ML-r²SCAN+rVV10 predicts that Pt(001) bonded to IrSi(011) (MnP structure) (remark: this method failed a lab check) has a work of separation (WoS) of 4.13 J m⁻².